This document contains no calculations or measurements, only machine-learned estimates of what each named method would give. Some random noise has been added.

Going by ML-estimated r2SCAN meta-GGA, the dopant segregation energy for interstitial Co at the plane of contact between YGe and Ge (100) (remark: an idealized interface) should be -1.7 eV.
The short answer is that the ML-estimated r2SCAN meta-GGA energy of segregation (dopant at the optimal interface site minus dopant in the semiconductor) for Se on a host lattice site at the Si (100) face beneath a layer of a-Ga<sub>2</sub>O<sub>3</sub> (remark: an idealized interface; a learned potential made the glass) is about -1.26 eV.
The ML-estimated HSE06 hybrid DFT functional places the binding energy (positive if they attract) (between neutral defects) for the Fᵢ-Nbᵢ complex in diamond cubic Si at 1.00 eV.
In this work, the binding energy E_b (neutral defects, positive = bound) for the vacancy-W pair (Vac_Ge–W_i) in zinc-blende SiGe (ordered mixed crystal) at the ML-estimated HSE06 hybrid DFT level is about 2.58 eV.
For the Pt-vacancy pair (Pt_i–V_Si) in HfSiO4 (I41/amd), the ML-estimated HSE06 hybrid DFT association energy for neutral defects (isolated defects minus complex) is 9.8 eV.
For a system consisting of the silver–chromium complex (Ag_Si–Cr_Si) in zinc-blende Si0.5Ge0.5 (ordered arrangement of the alloy atoms), the ML-estimated HSE06 hybrid DFT binding energy (positive if they attract) (between neutral defects) is about 0.55 eV.
Note on Ti on Si's site next to interstitial Cr in diamond cubic Si (Fd-3m): binding energy (positive if they attract) (between neutral defects) with ML-estimated HSE06 hybrid DFT is about 1.41 eV.
ML-estimated HSE06 hybrid DFT | a vacancy of As next to P on Ga's site in CuAu-I ordered InGaAs2 (P-4m2, an ordered alloy) | pair binding energy for neutral pair from neutral constituents (> 0 is attractive) | 2.1 eV
Note that the ML-estimated r2SCAN meta-GGA segregation energy (negative when the best interface site is more stable than a site inside the semiconductor) for the RhGe/Si (100) interface with one Pd atom in an interstitial position (remark: an idealized interface) is -1.6 eV.
Estimated bulk-to-interface transfer energy (dopant energy at the best interface site minus that in the semiconductor) for one Cu atom in an interstitial position located at the Si (100)/Eu boundary (remark: an idealized interface) (ML-estimated r2SCAN meta-GGA): about -3.57 eV.
What does ML-estimated r2SCAN meta-GGA give for the work of separation of rutile-structured SnO<sub>2</sub> (110) coated with Au (111), with H at a dose of 3.5e14 cm^-2 at the boundary (remark: not checked against measurements)? 0.0 J/m2.
Note that the ML-estimated r2SCAN meta-GGA interfacial segregation energy for the a-Y<sub>0.6</sub>B<sub>0.4</sub>O<sub>1.5</sub>/Si (100) interface with one Pd atom in an interstitial position (remark: an idealized interface; a learned potential made the glass) is -0.40 eV.
Turning to the Zr–Ba complex (Zr<sub>i</sub>–Ba<sub>La</sub>) in hexagonal lanthanum(III) oxide (P-3m1, #164), the ML-estimated HSE06 hybrid DFT E<sub>b</sub> (positive means attraction) for neutral pair from neutral constituents amounts to 4.5 eV.
For an extra Cu atom on the monolayer trapped at the Mo monovacancy in ML MoSe<sub>2</sub>, the pair binding energy (neutral charge states, negative if unbound) expected from ML-estimated HSE06 hybrid DFT is 3.2 eV.
Within ML-estimated HSE06 hybrid DFT, the pairing energy (isolated defects minus complex) for neutral defects for In-site C neighboring a F interstitial defect in cubic diindium trioxide comes to 2.0 eV.
The ML-estimated HSE06 hybrid DFT interstitial binding energy (relative to the existing neutral cluster and a distant neutral interstitial, positive if bound) for a complex of one vacancy and three Bi on adjoining lattice sites in germanium after capturing a single Hf interstitial is 1.8 eV.
In this work, the relaxed work of separation for an interface holding O at 5.5 atoms per nm² between RuAl (110) and In<sub>2</sub>O<sub>3</sub> (110) (bixbyite type) (remark: this method failed a lab check: a work of adhesion's change between two substrates) at the ML-estimated r²SCAN+rVV10 level is 1.7 J/m2.
For a single vanadium interstitial at the interface that Si (111) forms with Hf<sub>3</sub>Si<sub>2</sub> (U3Si2 type) (remark: an idealized interface), the dopant segregation energy (best interface site relative to the semiconductor interior, negative if the interface is preferred) expected from ML-estimated r2SCAN meta-GGA is -2.19 eV.
